Surrogate-model predictions (not simulated directly)

[ML-r2SCAN] Ta₀.₇₅Hf₀.₁₆Zr₀.₀₉ amorphous alloy (remark: a learned potential made the glass): mass density (ρ) = 14.62 g/cc